Predictions of a model fitted to DFT for real and hypothetical materials (not calculations).

Within ML-r2SCAN, tetragonal In12Ga8Si10Ru3Pt2Rh15 (P4mm) is found to have an estimated Eg of 0.00 eV. Within ML-r2SCAN, monoclinic LaMg2Cr3S8 (C2) (T/K = 300) is found to have an isotopically pure lattice thermal conductivity of 5.1 W m⁻¹ K⁻¹. Within ML-r2SCAN, the (100) orthorhombic Ca4Ag3In surface (Pmm2) is found to have an E_surf of 0.66 J m-2. triclinic C11H11ClN2Sn (P-1) was studied in ML-r2SCAN+rVV10, where its compression modulus equals 11.8 GPa. Within ML-HSE06+SOC, the junction between Ga0.625In0.375As and Al0.4375In0.5625As, strained to InP (001) (remark: this method failed a lab check) is found to have a valence-band edge of In0.375Ga0.625As above that of In0.5625Al0.4375As of 0.28 eV. the HoAs(100) [Fm-3m]/KNbO3(100) [Amm2] contact, coincidence cell 2 was studied in ML-r2SCAN+rVV10 with HSE06 band edges (remark: this method failed a lab check; 4f levels left out), where its n-type barrier height equals 0.03 eV. Within ML-r2SCAN+rVV10, S0.75In0.17Ge0.08 glass (remark: a learned potential made the glass) is found to have an E-modulus of 21.5 GPa. Within ML-r2SCAN, monoclinic Ta4Co2Au3 (P2/m) is found to have an E_form of -0.10 eV per atom. Within ML-HSE06+SOC, the junction between Al0.9375In0.0625P and In0.125Ga0.875As0.9375P0.0625, strained to GaP0.625Sb0.375 (001) (remark: this method failed a lab check) is found to have a valence-band edge of In0.0625Al0.9375P above that of In0.125Ga0.875As0.9375P0.0625 of -0.82 eV. Within ML-r2SCAN+rVV10, the Zn(0001)/CaF2(110) (fluorite type) interface (remark: this method failed a lab check) is found to have an ideal work of separation of 0.43 J m-2. monolayer MoSe2 on ZrSiSe was studied in ML-r2SCAN+rVV10, where its unrelaxed interfacial cleavage energy equals 0.29 J m-2. cubic Ba2PdSbO6 (Fm-3m) was studied in ML-r2SCAN, where its plasma frequency ωp equals 2.55 eV. monoclinic K3AgSn2O6 (P21) was studied in ML-r2SCAN, where its electron effective mass m* equals 0.47 mₑ. Within ML-r2SCAN+rVV10, CuZnPoBr (Pna21) is found to have a compression modulus of 31.3 GPa. ZnCrFeO4 spinel (Imma) (T/K = 300) was studied in ML-r2SCAN+U, where its isotopically pure lattice thermal conductivity equals 27.5 W m⁻¹ K⁻¹. Within ML-HSE06+SOC, In0.375Ga0.625Sb/AlSb on GaSb(001) (remark: this method failed a lab check) is found to have a valence-band edge of In0.375Ga0.625Sb above that of AlSb of 0.57 eV. Within ML-r2SCAN, the (11-1) surface of Ca2PdZn2 (C2/c) is found to have an E_surf of 0.78 J m-2. β-Al0.25Ga1.75O3/β-Ga2O3 on β-Ga2O3(010) was studied in an ML model of a dielectric-dependent hybrid+SOC (remark: this method failed a lab check), where its valence-band edge of β-Al0.25Ga1.75O3 above that of β-Ga2O3 equals 0.03 eV. Within ML-r2SCAN, Sr2BiO4 (I4/mmm) is found to have an estimated Eg of 0.00 eV. Se migration by the vacancy mechanism in SrSe (Fm-3m) (charge: -2, path: the easiest) was studied in ML-r2SCAN+rVV10 on a learned potential's paths, where its activation energy for migration equals 1.84 eV. Within ML-r2SCAN+rVV10, hafnium lanthanum oxynitride glass (Hf0.51La0.49O0.719N0.691) (remark: a learned potential made the glass) is found to have an E-modulus of 102 GPa. tetragonal NiScAlS4 (P4122) (temperature: 300) was studied in ML-r2SCAN, where its lattice contribution to the thermal conductivity at 300 K (directional average, single isotope per element, r2SCAN + BTE) equals 9.2 W m⁻¹ K⁻¹. H(i) in monoclinic indium niobate (P2/c) was studied in ML-HSE06 (remark: further charges may be stable), where its (+1/0) CTL above the VBM equals 4.21 eV. RuGa deposited on BP(110) was studied in ML-r2SCAN, where its interfacial energy equals 1.39 J m-2.